Output of a DFT surrogate for real and hypothetical materials (not first-principles results):

* Ga2CrVAs2O2 [P-4m2]: ML-r²SCAN interband ε2 (0.5 eV) 14
* CdPt₂Th₂ [P4/mbm]: ML-r²SCAN interband ε2 (0.5 eV) 81
* InHf₆Mg [P6₃/mmc]: ML-r²SCAN interband ε2 (0.5 eV) 66
* YTaMn4 [R3m]: ML-r²SCAN interband ε2 (0.5 eV) 48
* SrNiPt2Ga4 [R-3m]: ML-r²SCAN interband ε2 (0.5 eV) 50
* RuTiHf₂₀La₄ [Cmmm]: ML-r²SCAN interband ε2 (0.5 eV) 95
* Ho2Zn17 [P1]: ML-r²SCAN interband ε2 (0.5 eV) 92
* Pb₆O₅ [C2/m]: ML-r²SCAN+rVV10 interband ε2 (0.5 eV) 9
* SrTaGe3 [P63/mmc]: ML-r²SCAN interband ε2 (0.5 eV) 26
* Ga₃Au₁₀ [P6₃/m]: ML-r²SCAN interband ε2 (0.5 eV) 121
* BiGa [Pnma]: ML-r²SCAN interband ε2 (0.5 eV) 72
* PtNiP [P2₁/m]: ML-r²SCAN interband ε2 (0.5 eV) 39
* Ag₂Ca₃ [P4₂/mnm]: ML-r²SCAN interband ε2 (0.5 eV) 81
* AlZn₃La₃ [C2/m]: ML-r²SCAN interband ε2 (0.5 eV) 81
* Ba12SrZnAgAu5 [Pm]: ML-r²SCAN interband ε2 (0.5 eV) 54
* Ta2RuPd6 [C2/m]: ML-r²SCAN interband ε2 (0.5 eV) 85
* Al₂Cu₅Mn [P4/mmm]: ML-r²SCAN interband ε2 (0.5 eV) 55
* Ga₄PdSc [Cmcm]: ML-r²SCAN interband ε2 (0.5 eV) 65
* Ga₂Zn₄Ca [P4/nbm]: ML-r²SCAN interband ε2 (0.5 eV) 51
* Zn₆PdRh₇Te [P4mm]: ML-r²SCAN interband ε2 (0.5 eV) 70
* Ga₃ZrY [Cmcm]: ML-r²SCAN interband ε2 (0.5 eV) 32
* AuPdMn [P6̄2m]: ML-r²SCAN interband ε2 (0.5 eV) 53
* Sr₆OV₅ [C2/m]: ML-r²SCAN interband ε2 (0.5 eV) 30
* FeAl₄Zr₈Hf₃ [I4̄m2]: ML-r²SCAN interband ε2 (0.5 eV) 82
* Ru₆V₃Mn₂Ta [P4/mmm]: ML-r²SCAN interband ε2 (0.5 eV) 63
* PdTiAu [P4/nmm]: ML-r²SCAN interband ε2 (0.5 eV) 13
* PbCu₆Ba₂Sb [C2/m]: ML-r²SCAN interband ε2 (0.5 eV) 45
* Co₁₂SiIr₂Pt [C2/m]: ML-r²SCAN interband ε2 (0.5 eV) 104
* Zr6Ti3Al11Co3W [P1]: ML-r²SCAN interband ε2 (0.5 eV) 66
* Hf₃PtRh₂Sc₃ [P6̄2m]: ML-r²SCAN interband ε2 (0.5 eV) 68
* PtVSe2 [R-3m]: ML-r²SCAN interband ε2 (0.5 eV) 38
* Sn₃AlNb₁₂ [Pmmm]: ML-r²SCAN interband ε2 (0.5 eV) 104